Predictions of a model fitted to DFT for known or invented materials (not first-principles results).

We ran ML-HSE06 on Rh on Zn's site in ZnBeSe2 [I-42d] (remark: further charges may be stable) and found that its transition level above valence band (0/-1) is 1.92 eV. When an AuAl2 contact to c-BN(110) is calculated with ML-r2SCAN with HSE06 band edges (remark: this method failed a lab check), the electron barrier is 2.49 eV. When the (011) facet of InNaO4Ru [P2_1/c, #14] is calculated with ML-r2SCAN, the surface energy is 1.08 J/m2. We ran ML-r2SCAN+rVV10 on P-6m2 NbN(10-10) on C2/m Pt3Si(11-1) (remark: this method failed a lab check) and found that its work of separation is 2.25 J/m². When Ga2GeOTe3 [P1, #1] is calculated with ML-r2SCAN and r2SCAN+rVV10, the static permittivity is 14.4. We ran ML-r2SCAN+U on Ba15Cu8O48PdW8 [Pmm2, #25] and found that its predicted band gap is 1.17 eV. We ran ML-r2SCAN+rVV10 on GeSc2Te4 [P2/m, #10] (remark: without LO-TO splitting) and found that its top optical phonon is 239 cm-1. When Ba2BiSbO6 [R-3] is calculated with ML-r2SCAN (remark: without LO-TO splitting), the top optical phonon is 680 cm-1. When (NH4)2SO4 [Pccm] is calculated with ML-r2SCAN, the bulk modulus is 27.7 GPa. We ran an ML model of the study of adsorption in HSE06+D4 (starting from r2SCAN's structures) on the (110) facet of Ca3MnO4 [Cmmm, #65] and found that its adsorption energy of NH3 by HSE06+D4 is -0.89 eV. We ran ML-r2SCAN on Be8C3Si9Ti8 [C2/c, #15] and found that its bulk modulus is 154 GPa. When As7Ga4In4Sb [Pmn2_1, #31] is calculated with ML-DD-r2SCANH with spin-orbit coupling, the predicted band gap is 0.62 eV.